Estimates, from a fitted model

Columns: ML-estimated melting point [kelvin]; ML-estimated bulk modulus B [gigapascals]; ML-estimated thermal conductivity [W/(m K)]; ML-estimated Debye temperature [K]
K3DySb2 1200 20.3 1.0 172
Si2Pd15 1500 187 33 272
K2OsI6 690 13.6 0.58 101
Li2PbBr6 600 17.9 0.56 142
KIn 790 17.2 1.3 163
Sm3GaFeTe7 1300 44.2 0.74 191
SrSO3 1200 57 1.8 355
Ca3ZnSb3Br21Cl2 550 12.4 0.60 130
PrHg2 (#191) 1300 62 13 173
Cd2Sn 520 45.9 38 176
ClS2 300 8.7 2.1 170
ZrCo2Pt 1800 205 30 361
W7Co 2700 328 24 361
K0.2Cs0.8Cl 890 17.8 0.69 168
Al3Ir2 2000 202 39 387
YbGa5Ni 1100 90 36 293
YbPd2 1700 133 20 213
Zn3Cr2O9 1100 54 2.7 361
MnY2Se3Ni 1500 65 1.4 252
Na15YbTe6Cl6 1000 24.4 1.2 223
Rb2SeBr6 880 16.1 0.56 138
Al3GeI2Br9 440 9.5 0.59 115
RbPr0.92Gd0.08S2 1800 42.1 1.7 249
Ca2SiMo3C3 2000 146 14 451